Machine-learning estimates, not calculations

{"formula": "zircon-type ZrSiO4", "sg": "I41/amd, tetragonal", "case": "Pt_i migration, charge state 0", "xc": "ML-estimated hybrid DFT (HSE06)", "migration barrier [eV]": 0.6}
{"formula": "ZnSe", "sg": "F-43m", "case": "La migration by the interstitial mechanism, zinc-blende, charge +3", "xc": "estimated DFT (r2SCAN)", "migration barrier [eV]": 1.28}